Rough figures, taken from calculations and perturbed at random

approximate HSE06 hybrid DFT gives the P–N complex (P_C–Nᵢ) in 4H-carborundum (remark: N_i can rearrange into a lower defect) a binding energy (positive if they attract) (P_C(+1) + N_i(-1) → P_C–N_i(0)) of 0.4 eV.
approximate HSE06 hybrid DFT gives the C–S complex (CGe–SGe) in diamond-cubic germanium [Fd3̄m] a binding energy (positive if they attract) (between neutral defects) of 0.71 eV.
approximate r2SCAN meta-GGA predicts that N hopping between interstitial positions in zinc-blende indium monophosphide (charge state +1, unpaired electrons: 2) (remark: If the spin changes on the way, to 0 unpaired electrons, the barrier in r2SCAN could be as low as 1.08 eV; If the spin changes on the way, to 0 unpaired electrons, the barrier in HSE06 could be as low as 1.18 eV) has a migration barrier (in all three dimensions) of 1.65 eV.
approximate HSE06 hybrid DFT gives the Ca–Sr complex (CaZr–SrZr) in baddeleyite (zirconium(IV) oxide) (remark: the host may rearrange around Ca_Zr–Sr_Zr(0); the host may rearrange around Ca_Zr–Sr_Zr(-2)) a transition level above valence band (0/-2) of 1.4 eV.
approximate HSE06 hybrid DFT predicts that the C–vacancy complex (CO–VO) in ferroelectric orthorhombic hafnium(IV) oxide has a transition level above valence band (-2/-4) of 5.79 eV.
approximate HSE06 hybrid DFT gives the Al–Mg complex (AlSi–MgSi) in β-trisilicon tetranitride [P6₃/m] (remark: the host may rearrange around Al_Si–Mg_Si(+1)) a transition level above valence band (+1/0) of 0.11 eV.
approximate HSE06 hybrid DFT gives P on Si's site next to Zr on Si's site in α-quartz SiO2 [P3221] a binding energy (positive if they attract) (Fermi level at mid-gap) of 0.44 eV.
approximate HSE06 hybrid DFT gives the Be–Zn complex (BeGa–ZnGa) in CuAu-I ordered InGaAs₂ [P4̄m2] (an ordered alloy) (remark: at or just beyond a band edge in HSE06) a transition level above valence band (0/-2) of 0.16 eV.
approximate HSE06 hybrid DFT gives B on Ga's site next to N on As's site in zinc-blende GaAs [F-43m] a binding energy (positive if they attract) (B_Ga(0) + N_As(0) → B_Ga–N_As(0)) of -0.55 eV.
approximate HSE06 hybrid DFT gives a vacancy of Ca next to a vacancy of Ca in CaF2 [Fm-3m] (remark: the host may rearrange around v_Ca–v_Ca(0); the host may rearrange around v_Ca(0)) a binding energy (positive if they attract) (v_Ca(0) + v_Ca(0) → v_Ca–v_Ca(0)) of 1.19 eV.
approximate HSE06 hybrid DFT predicts that Ca migration by the vacancy mechanism in BeO [P63mc] (wurtzite, on Be's site, paired with a vacancy of Be, charge -2) has a migration barrier (within the (0 0 1) plane) of 2.25 eV.
approximate r2SCAN meta-GGA predicts that H migration by the interstitial mechanism in ZnO [P63mc] (wurtzite, charge +1) has a migration barrier (in all three dimensions) of 0.9 eV.